Surrogate-model predictions

estimated HSE06 run on alpha-quartz silica, Ge-Cd pair (Ge_{Si}–Cd_{Si}) (remark: shallow levels aren't counted) finished: E(+/0) - E_VBM = 0.59 eV
ML-HSE06 run on sapphire (alumina), Ni-Ga pair (Ni_{i}–Ga_{Al}) (remark: shallow levels aren't counted) finished: E(+/0) - E_VBM = 4.23 eV
ML-predicted HSE06 run on monoclinic HfO2 [P21/c], Al on Hf's site next to B on Hf's site finished: E_bind for (Al_{Hf}–B_{Hf})× from Al_{Hf}× + B_{Hf}× (energy cost of separating the pair) = 1.5 eV
surrogate HSE06 run on diamond cubic silicon, Cl-Ag pair (Cl_{i}–Ag_{Si}) finished: E_bind for neutral pair from neutral constituents (energy cost of separating the pair) = 1.56 eV